At the ML-r2SCAN+rVV10 level, Si$_{44}$Se$_{33}$Ni$_{23}$ glass (remark: a learned potential made the glass) shows a gravimetric density of 3.92 g/cm^3.
At the ML-rev-vdW-DF2 level, a (110) slab of Ca$_{4}$NbV$_{2}$Te$_{2}$ in I$\bar{4}$2d, No. 122 shows an E$_{vac}$ − E$_{F}$ of 2.88 eV.
According to ML-HSE06 + SOC, In0.1875Ga0.8125Sb/In0.4375Ga0.5625As0.375Sb0.625 on In0.875Al0.125As(001) (remark: this method failed a lab check) has a conduction band offset ΔE$_{c}$ (positive if lower in In$_{0.1875}$Ga$_{0.8125}$Sb) of -0.38 eV.
According to ML-r2SCAN with HSE06 band edges, a missing Ta atom in Ta$_{2}$V$_{3}$Se$_{8}$ in Pbam, No. 55 (remark: further charges may be stable) has a (+/0) CTL above the VBM of 0.31 eV.